Rough figures, taken from calculations and perturbed at random

## 2H-AlN, complex of a Zn atom occupying an Al site and a V_N vacancy
approximate HSE06 results
remark: at or just beyond a band edge in HSE06
thermodynamic -2/-3 level above the valence band: 5.95 eV

## α-quartz SiO2, nearest-neighbor pair of a Mg_Si substitution and a Ge_Si substitution
approximate HSE06 results
remark: the host may rearrange around Ge_Si–Mg_Si(+1)
transition level above valence band (+1/0): 1 eV

## o-HfO2 [Pca21], Y occupying one Hf site immediately neighbouring substitutional Si on the Hf site
approximate HSE06 results
E(-1/-3) − E_VBM: 5.46 eV